None of the values below was calculated or measured; each is a machine-learned estimate of what the named method would yield. Some random noise has been added.

Q: What is the estimated r2SCAN dopant segregation energy (positive if the dopant prefers the semiconductor interior to every interface site) for Ti3Ga on Si(111) with a single W interstitial at the interface (remark: an idealized interface)? A: -2.44 eV.
Estimated r2SCAN predicts the interfacial dopant segregation energy for Se at a site normally held by Si at the junction of Gd3Si5 and Si(110) (remark: an idealized interface) to be -3.4 eV.
Question: For an extra Na atom between lattice sites at the Pb/Ge(001) interface (remark: an idealized interface), what is the segregation energy (minimum dopant energy over interface sites minus its energy within the semiconductor) in estimated r2SCAN? Answer: about -1.7 eV.
We report the estimated r2SCAN segregation energy per atom (most stable interface position minus a position inside the semiconductor) for the Au (fcc)/Ge(110) interface with substitutional In on the Ge site (remark: an idealized interface) as -1.5 eV.
In this work, the interfacial segregation energy for an interstitial Na atom at the amorphous Nb0.9Ti0.1O2.45/SiGe(001) interface (remark: an idealized interface; a learned potential made the glass) at the estimated r2SCAN level is -3.4 eV.
For reference, the estimated r2SCAN segregation energy (best interface site versus semiconductor bulk, negative values favour pile-up) for substitutional C on the Ge site at the interface that Ge(111) forms with Al (fcc) (remark: an idealized interface) is -2.08 eV.
Estimated r2SCAN predicts the segregation energy (minimum dopant energy over interface sites minus its energy within the semiconductor) for interstitial O at the plane of contact between Tl and Ge(111) (remark: an idealized interface) to be -1.0 eV.
For a system consisting of As at a site normally held by Si sitting between the ScNiSi film and the Si(111) surface (remark: an idealized interface), the estimated r2SCAN segregation energy (negative when the best interface site is more stable than a site inside the semiconductor) is -1.00 eV.
Question: For Ga substituting for Ge at the interface of Ge(001) with an overlayer of Y (remark: an idealized interface), what is the segregation energy (negative when the best interface site is more stable than a site inside the semiconductor) in estimated r2SCAN? Answer: -1.0 eV.
For the segregation energy (energy change on moving the dopant from inside the semiconductor to its most stable interface site) of Al substituting for Si in the interfacial region of PtGe2/Si(110) (remark: an idealized interface), estimated r2SCAN yields about -1.76 eV.
Question: For one Fe atom in an interstitial position at the junction of NiGe (MnP type) and Ge(111) (remark: an idealized interface), what is the segregation energy per atom (most stable interface position minus a position inside the semiconductor) in estimated r2SCAN? Answer: -2.7 eV.
Estimated r2SCAN puts the interface segregation energy (referenced to the dopant inside the semiconductor, negative if the best interface site attracts it) for an interstitial Ru atom at the plane of contact between YSe and Si(001) (remark: an idealized interface) at -1.5 eV.
With exchange and correlation described by estimated r2SCAN, the energy of segregation (dopant at the optimal interface site minus dopant in the semiconductor) for substitutional S on the Si site at the interface between YGe and Si(111) (remark: an idealized interface) is -1.8 eV.
With the estimated r2SCAN functional, the bulk-to-interface segregation energy for an interstitial Nb atom at the LaRh3/Si(111) interface (remark: an idealized interface) works out to -2.5 eV.
Estimated r2SCAN puts the bulk-to-interface transfer energy (dopant energy at the best interface site minus that in the semiconductor) for C at an interstitial site sitting between the Pb film and the Si(111) surface (remark: an idealized interface) at -0.8 eV.
Estimated r2SCAN interface segregation energy (referenced to the dopant inside the semiconductor, negative if the best interface site attracts it) for the S interstitial at the interface between Hf2Pd (relaxed from COD 1522586) and Si(001) (remark: an idealized interface): -3.2 eV.
